The room-temperature ML-estimated Debye θ of Li2Pd3Ge0.15B0.85 is 250 kelvin.